Estimates for ideal, clean interfaces

compound  method  remark  work of separation W_sep [J/m^2]
P4/mmm CoPt(100) on Im-3m Ta(111)  estimated r²SCAN+rVV10  -  5.24
CaMoO4(001) covered by Be(0001)  estimated r²SCAN+rVV10  this method failed a lab check: a work of adhesion's change between two substrates  0.51